# Predictions of a model fitted to DFT (not first-principles results)

BaxSr1−xZrO3 (x = 0.5)/SrSnO3 on SrZr0.25Sn0.75O3(001); an ML model of a dielectric-dependent hybrid+SOC (remark: this method failed a lab check); band offset VBM(Ba0.5Sr0.5ZrO3) − VBM(SrSnO3) 0.2 eV
CaxPb1−xHfO3 (x = 0.5)/NaSbO3 on PbSnO3(001); an ML model of a dielectric-dependent hybrid+SOC (remark: this method failed a lab check); band offset VBM(Ca0.5Pb0.5HfO3) − VBM(NaSbO3) 1.4 eV
La0.5Y0.5Al0.5Sc0.5O3/SrSnO3 on K0.5Na0.5NbO3(001); an ML model of a dielectric-dependent hybrid+SOC (remark: this method failed a lab check); band offset VBM(La0.5Y0.5Al0.5Sc0.5O3) − VBM(SrSnO3) 0.7 eV
β-AlInxGa1−xO3 (x = 0.25)/β-Al1.25In0.25Ga0.5O3 on β-Al0.5Ga1.5O3(010); an ML model of a dielectric-dependent hybrid+SOC (remark: this method failed a lab check); band offset VBM(β-AlIn0.25Ga0.75O3) − VBM(β-Al1.25In0.25Ga0.5O3) 0.1 eV
NaSbO3/Ba0.5Pb0.5Hf0.25Ge0.75O3 on KNbO3(001); an ML model of a dielectric-dependent hybrid+SOC (remark: this method failed a lab check); band offset VBM(NaSbO3) − VBM(Ba0.5Pb0.5Hf0.25Ge0.75O3) -1.2 eV
YxBi1−xScO3 (x = 0.5)/YInO3 on BaHf0.25Sn0.75O3(001); an ML model of a dielectric-dependent hybrid+SOC (remark: this method failed a lab check); band offset VBM(Y0.5Bi0.5ScO3) − VBM(YInO3) 0.6 eV
BaSnxGe1−xO3 (x = 0.5)/BaxPb1−xZrO3 (x = 0.5) on KTaO3(001); an ML model of a dielectric-dependent hybrid+SOC (remark: this method failed a lab check); band offset VBM(BaSn0.5Ge0.5O3) − VBM(Ba0.5Pb0.5ZrO3) -0.9 eV
PbSnO3/LaScO3 on SrSnO3(001); an ML model of a dielectric-dependent hybrid+SOC (remark: this method failed a lab check); band offset VBM(PbSnO3) − VBM(LaScO3) 0.6 eV
β-(AlxIn1−x)2O3 (x = 0.75)/β-Ga2O3 on β-Ga2O3(−201); an ML model of a dielectric-dependent hybrid+SOC (remark: this method failed a lab check); band offset VBM(β-Al1.5In0.5O3) − VBM(β-Ga2O3) 0.0 eV
β-Al0.5In0.5GaO3/β-Al1.5Ga0.5O3 on β-Al1.25Ga0.75O3(−201); an ML model of a dielectric-dependent hybrid+SOC (remark: this method failed a lab check); band offset VBM(β-Al0.5In0.5GaO3) − VBM(β-Al1.5Ga0.5O3) 0.9 eV
Sr0.5Ca0.5TiO3/LaScO3 on SrTiO3(001); an ML model of a dielectric-dependent hybrid+SOC (remark: this method failed a lab check); band offset VBM(Sr0.5Ca0.5TiO3) − VBM(LaScO3) 0.1 eV
β-Al0.25Ga1.75O3/β-Al0.5In0.5GaO3 on β-AlIn0.25Ga0.75O3(001); an ML model of a dielectric-dependent hybrid+SOC (remark: this method failed a lab check); band offset VBM(β-Al0.25Ga1.75O3) − VBM(β-Al0.5In0.5GaO3) -0.3 eV
KTaO3/Sr0.5Pb0.5HfO3 on GdScO3(001); an ML model of a dielectric-dependent hybrid+SOC (remark: this method failed a lab check); band offset VBM(KTaO3) − VBM(Sr0.5Pb0.5HfO3) -1.1 eV
Sr0.5Pb0.5Hf0.5Ge0.5O3/KTaO3 on NaTa0.75Nb0.25O3(001); an ML model of a dielectric-dependent hybrid+SOC (remark: this method failed a lab check); band offset VBM(Sr0.5Pb0.5Hf0.5Ge0.5O3) − VBM(KTaO3) 1.1 eV
BaxPb1−xSnO3 (x = 0.5)/CaSnO3 on Na0.5Ag0.5SbO3(001); an ML model of a dielectric-dependent hybrid+SOC (remark: this method failed a lab check); band offset VBM(Ba0.5Pb0.5SnO3) − VBM(CaSnO3) 1.0 eV
β-AlIn0.25Ga0.75O3/β-Al0.75In0.5Ga0.75O3 on β-Ga2O3(−201); an ML model of a dielectric-dependent hybrid+SOC (remark: this method failed a lab check); band offset VBM(β-AlIn0.25Ga0.75O3) − VBM(β-Al0.75In0.5Ga0.75O3) -0.4 eV
La0.5Bi0.5ScO3/BaZrO3 on La0.5Y0.5Al0.25Lu0.75O3(001); an ML model of a dielectric-dependent hybrid+SOC (remark: this method failed a lab check); band offset VBM(La0.5Bi0.5ScO3) − VBM(BaZrO3) 1.2 eV
PbHf0.75Ti0.25O3/SrGeO3 on BaSnO3(001); an ML model of a dielectric-dependent hybrid+SOC (remark: this method failed a lab check); band offset VBM(PbHf0.75Ti0.25O3) − VBM(SrGeO3) 0.5 eV
KxNa1−xTaO3 (x = 0.5)/PbSnxTi1−xO3 (x = 0.5) on KTaO3(001); an ML model of a dielectric-dependent hybrid+SOC (remark: this method failed a lab check); band offset VBM(K0.5Na0.5TaO3) − VBM(PbSn0.5Ti0.5O3) -1.0 eV
β-Al0.75In0.25GaO3/β-Al1.25Ga0.75O3 on β-Al0.5Ga1.5O3(−201); an ML model of a dielectric-dependent hybrid+SOC (remark: this method failed a lab check); band offset VBM(β-Al0.75In0.25GaO3) − VBM(β-Al1.25Ga0.75O3) 0.4 eV
La0.5Y0.5Al0.25Sc0.75O3/KNbO3 on SrTiO3(001); an ML model of a dielectric-dependent hybrid+SOC (remark: this method failed a lab check); band offset VBM(La0.5Y0.5Al0.25Sc0.75O3) − VBM(KNbO3) 0.0 eV
NaTaO3/SrHfO3 on LaAl0.75Sc0.25O3(001); an ML model of a dielectric-dependent hybrid+SOC (remark: this method failed a lab check); band offset VBM(NaTaO3) − VBM(SrHfO3) 0.0 eV
β-Al0.75In0.5Ga0.75O3/β-Ga2O3 on β-Al0.25Ga1.75O3(001); an ML model of a dielectric-dependent hybrid+SOC (remark: this method failed a lab check); band offset VBM(β-Al0.75In0.5Ga0.75O3) − VBM(β-Ga2O3) 0.1 eV
β-Al1.5In0.5O3/β-AlGaO3 on β-AlGaO3(−201); an ML model of a dielectric-dependent hybrid+SOC (remark: this method failed a lab check); band offset VBM(β-Al1.5In0.5O3) − VBM(β-AlGaO3) 0.2 eV